Machine-learning estimates for possibly hypothetical materials.

With ML-r2SCAN with HSE06 band edges, we obtain for the Pm_Ba defect in monoclinic BaCuScSe3 (P2_1/m) (remark: further charges may be stable; 4f levels left out) a (+/0) CTL above the VBM of 1.28 eV. Calculations on the Ag_La defect in orthorhombic La3Ag3Sb4 (P2_12_12_1) with ML-DD-RSH-CAM (remark: further charges may be stable) yield a (+/0) CTL above the VBM of 0.01 eV. With ML-DD-RSH-CAM, we obtain for the Cl_S defect in rhombohedral PtS2 (R-3m) (remark: further charges may be stable) a (+/0) CTL above the VBM of 1.22 eV. With ML-DD-RSH-CAM, we obtain for the F_S defect in monoclinic TiS3 (P2_1/m) (remark: further charges may be stable) a (+/0) CTL above the VBM of 0.98 eV. With ML-HSE, we obtain for the Al_Sn defect in cubic Ca6SnO8 (Fm-3m) (remark: further charges may be stable) a (+/0) CTL above the VBM of 0.92 eV. Calculations on the Ga_Ag defect in monoclinic AgSnO(SbO4) (C2/c) with ML-r2SCAN with HSE06 band edges (remark: further charges may be stable) yield a (+/0) CTL above the VBM of 1.84 eV. Calculations on the Si_N defect in monoclinic PtN2S2 (C2/m) with ML-HSE (remark: further charges may be stable) yield a (+/0) CTL above the VBM of 1.92 eV. Calculations on terbium substituting for silver in AgBi2Se3Cl (P2_1/m) with ML-r2SCAN+rVV10 with HSE06 band edges (remark: further charges may be stable; 4f levels left out) yield a (+/0) CTL above the VBM of 1.12 eV. With ML-HSE, we obtain for Te on La's site in LaAgSnTe3 (Cmcm) (remark: further charges may be stable) a (+/0) CTL above the VBM of 0.36 eV. With ML-HSE, we obtain for the Al_Mg defect in trigonal BaMg2P2 (P-3m1) (remark: further charges may be stable) a (+/0) CTL above the VBM of 1.77 eV. With ML-DD-RSH-CAM, we obtain for the Sn_In defect in cubic ordered In0.75Al0.25Sb (P-43m) (remark: further charges may be stable) a (+/0) CTL above the VBM of 0.94 eV. Calculations on the Co_S defect in tetragonal Co2GeS4 (I-42m) with ML-r2SCAN with HSE06 band edges (remark: further charges may be stable) yield a (+/0) CTL above the VBM of 1.07 eV. With ML-HSE, we obtain for the Ni_V defect in monoclinic Mg2V2O7 (P2_1/c) (remark: further charges may be stable) a (+/0) CTL above the VBM of 1.82 eV. With ML-HSE, we obtain for the Bi_Cu defect in rhombohedral CdCu2Sn4Se3S4 (R3m) (remark: further charges may be stable) a (+/0) CTL above the VBM of 0.68 eV. Calculations on I on S's site in Pa2Co2SnGe3S9 (P-1) with ML-r2SCAN with HSE06 band edges (remark: further charges may be stable) yield a (+/0) CTL above the VBM of 1.05 eV. Calculations on the N_Li defect in orthorhombic LiZr2N3 (Cmcm) with ML-DD-RSH-CAM (remark: further charges may be stable) yield a (+/0) CTL above the VBM of 1.39 eV. Calculations on the F_O defect in cubic ZnO (Fm-3m) with ML-HSE (remark: further charges may be stable) yield a (+/0) CTL above the VBM of 2.63 eV. Calculations on the Sr_Cd defect in orthorhombic Sr2CdSe3 (Pnma) with ML-r2SCAN with HSE06 band edges (remark: further charges may be stable) yield a (+/0) CTL above the VBM of 0.18 eV. With ML-r2SCAN with HSE06 band edges, we obtain for Y on Bi's site in Bi2TeO6 (P21/c) (remark: further charges may be stable) a (+/0) CTL above the VBM of 1.02 eV. With ML-DD-RSH-CAM, we obtain for the Ge_B defect in monoclinic AgBO2 (Cc) (remark: further charges may be stable) a (+/0) CTL above the VBM of 1.73 eV. Calculations on the N_C defect in rhombohedral Be7C2N2 (R3m) with ML-r2SCAN with HSE06 band edges (remark: further charges may be stable) yield a (+/0) CTL above the VBM of 2.21 eV. Calculations on the Ba_Zn defect in rhombohedral ZnAl10O16 (R3m) with ML-r2SCAN with HSE06 band edges (remark: further charges may be stable) yield a (+/0) CTL above the VBM of 1.43 eV. Calculations on O vacancy in Ca3Ge2O7 (Cmc21) with ML-r2SCAN with HSE06 band edges (remark: further charges may be stable) yield a (+/0) CTL above the VBM of 3.55 eV. With ML-DD-RSH-CAM, we obtain for the V_N defect in monoclinic GaIn2N3 (Cc) (remark: further charges may be stable) a (+/0) CTL above the VBM of 1.18 eV. With ML-r2SCAN with HSE06 band edges, we obtain for the Mo_i defect in orthorhombic Zr2MoO4(PO4)2 (Pbcn) (remark: further charges may be stable) a (+/0) CTL above the VBM of 4.25 eV. With ML-DD-RSH-CAM, we obtain for the Si_Ga defect in orthorhombic La3GaO6 (Cmc2_1) (remark: further charges may be stable) a (+/0) CTL above the VBM of 6.10 eV. With ML-DD-RSH-CAM, we obtain for the Ge_Sb defect in tetragonal BeGeSb2 (I-42d) (remark: further charges may be stable) a (+/0) CTL above the VBM of 0.01 eV. With ML-r2SCAN with HSE06 band edges, we obtain for Cl on O's site in CaMg3(CO3)4 (R32) (remark: further charges may be stable) a (+/0) CTL above the VBM of 4.35 eV. With ML-r2SCAN with HSE06 band edges, we obtain for Yb on La's site in La2WO6 (Pmn21) (remark: further charges may be stable) a (+/0) CTL above the VBM of 0.96 eV. Calculations on the O_i defect in triclinic C18H12BrNO3 (P1) with ML-r2SCAN+rVV10 with HSE06 band edges (remark: further charges may be stable) yield a (+/0) CTL above the VBM of 0.39 eV. With ML-HSE, we obtain for the Sn_Bi defect in trigonal Bi2Mg4O9 (P-3c1) (remark: further charges may be stable) a (+/0) CTL above the VBM of 0.36 eV. With ML-DD-RSH-CAM, we obtain for I on S's site in MoS2 (R3m) (remark: further charges may be stable) a (+/0) CTL above the VBM of 1.11 eV.